Rough figures, taken from calculations and perturbed at random.

Here the pairing energy (Ga_Si⁻¹ + K_i⁻¹ ⇌ (Ga_Si–K_i)⁻², positive means attraction) for a Ga atom occupying a Si lattice site adjacent to a K interstitial (Ga_Si–K_i) in α-quartz silica (remark: the host may rearrange around Ga_Si–K_i(-2); some electrons of Ga_Si–K_i(-2) may be the host's own; the host may rearrange around K_i(-1)) is given by approximate r2SCAN as about 0.19 eV.
Result for a Cl atom occupying a S lattice site adjacent to a H interstitial (Cl_S–H_i) in cubic zinc sulfide, approximate HSE06 level, pairing energy (Fermi energy at the conduction band edge, positive means attraction): about 0.74 eV.
We report the approximate HSE06 pairing energy (Al_Ga⁰ + F_i⁻¹ ⇌ (Al_Ga–F_i)⁻¹, positive means attraction) for an Al atom occupying a Ga lattice site adjacent to a F interstitial (Al_Ga–F_i) in hexagonal gallium nitride (remark: Al_Ga–F_i can rearrange into a lower defect; F_i can rearrange into a lower defect) as 0.8 eV.
Within approximate HSE06, the pairing energy (C_O⁺⁵ + F_i⁻¹ ⇌ (C_O–F_i)⁺⁴, positive means attraction) for a C atom occupying an O lattice site adjacent to a F interstitial (C_O–F_i) in baddeleyite-type hafnium oxide (remark: C_O–F_i(+4) can rearrange into a lower defect; C_O–F_i can rearrange into a lower defect; F_i can rearrange into a lower defect) comes to 3.05 eV.
The approximate HSE06 prediction for the pairing energy (Fermi energy at mid-gap, positive means attraction) of a gallium–phosphorus divacancy (VGa–VP) in zinc blende gallium phosphide (remark: v_Ga can rearrange into a lower defect; v_P can rearrange into a lower defect) is about 2.53 eV.
Here the pairing energy (Ga_Ge⁻¹ + Sn_Ge⁰ ⇌ (Ga_Ge–Sn_Ge)⁻¹, positive means attraction) for Ga on Ge's site next to Sn on Ge's site in diamond-cubic Ge (Fd-3m) is given by approximate HSE06 as -0.19 eV.
Entry for a Nb atom occupying a Zr lattice site adjacent to a missing Zr atom (NbZr–VZr) in monoclinic zirconia (No. 14) (remark: v_Zr can rearrange into a lower defect): approximate r2SCAN pairing energy (Nb_Zr⁰ + V_Zr⁻⁴ ⇌ (Nb_Zr–V_Zr)⁻⁴, positive means attraction) = about 0.74 eV.
We consider a P atom occupying a Si lattice site adjacent to a Ti atom occupying a Si lattice site (PSi–TiSi) in 4H-silicon carbide (No. 186), for which the approximate HSE06 pairing energy (P_Si⁺¹ + Ti_Si⁻¹ ⇌ (P_Si–Ti_Si)⁰, positive means attraction) is 0.7 eV.
The value we adopt for the approximate r2SCAN pairing energy (F_O⁻¹ + V_O⁻² ⇌ (F_O–V_O)⁻³, positive means attraction) of a F atom occupying an O lattice site adjacent to a missing O atom (FO–VO) in ferroelectric orthorhombic hafnium oxide is 0.66 eV.
Estimated pairing energy (In_Hf⁻¹ + Si_Hf⁺¹ ⇌ (In_Hf–Si_Hf)⁰, positive means attraction) for an In atom occupying a Hf lattice site adjacent to a Si atom occupying a Hf lattice site (InHf–SiHf) in monoclinic hafnium oxide (approximate PBE0): about 0.55 eV.
Method: approximate r2SCAN; property: pairing energy (Sc_Mg⁺¹ + V_O⁺¹ ⇌ (Sc_Mg–V_O)⁺², positive means attraction); structure: a Sc atom occupying a Mg lattice site adjacent to a missing O atom (ScMg–VO) in magnesium oxide (MgO) (No. 225); value: about -0.6 eV.
Our approximate HSE06 estimate of the pairing energy (B_Si⁻¹ + Y_Hf⁻¹ ⇌ (B_Si–Y_Hf)⁻², positive means attraction) for a B atom occupying a Si lattice site adjacent to an Y atom occupying a Hf lattice site (BSi–YHf) in zircon-type hafnium silicate is -0.5 eV.
